Estimated by a model fitted to DFT

* monoclinic HfO2 (P21/c), W substituting for Hf paired with an extra, interstitial Cu atom: ML-predicted HSE06 binding energy of the complex formed via W_Hf(-1) + Cu_i(-1) → W_Hf–Cu_i(-2) 0.69 eV
* 4H-SiC (P63mc), O on the C sublattice and the Cl-on-Si substitution side by side: ML-predicted HSE06 (remark: shallow levels aren't counted) transition level above valence band (0/-1) 2.74 eV